ML-HSE06 hybrid DFT predicts that the (11-20) surface of CoGaV3Se8 (R3m) (from the bulk band edges) has an E_vac − E_VBM of 5.9 eV.

ML-r2SCAN meta-GGA predicts that Mg solute in hcp Co at 650 K has a free energy change per solute atom on segregation from the bulk to grain boundaries of -0.5 eV.

ML-r2SCAN+rVV10 with HSE06 band edges gives the tetragonal SrAu₂O₄(110)/cubic indium phosphide (110) heterojunction a band offset VBM(film) − VBM(substrate) of -1.2 eV.

ML-r2SCAN+rVV10 gives Na₃TlCl₄ (Pm3̄m) a me* of 0.5 mₑ.